These calculated values have been blurred a little, so none is exact

Q: What does approximate HSE06 give for C on O's site next to Hf on Al's site in corundum (Al2O3)?
A: The binding energy (attraction positive) for C_O(0) + Hf_Al(+1) → C_O–Hf_Al(+1) is 0.1 eV.

Q: What does approximate HSE06 give for C on the O site next to an extra, interstitial F atom in monoclinic HfO2 (P21/c) (remark: C_O–F_i(+5) can rearrange into a lower defect; C_O–F_i(+5) may not be converged; C_O–F_i can rearrange into a lower defect; the host may rearrange around C_O(+6); C_O(+6) may not be converged; F_i can rearrange into a lower defect)?
A: The pair binding energy at total charge +5 is 1.76 eV.

Task: estimate the approximate HSE06 result for the Cd_Ga-In_Ga pair in hexagonal GaN.
Answer: binding energy evaluated at mid-gap 0.04 eV

Q: What does approximate HSE06 give for a single Mg atom replacing Ga directly beside one S atom in place of a host P atom in zinc-blende GaP?
A: The binding energy at E_F = the conduction band's bottom is 0.64 eV.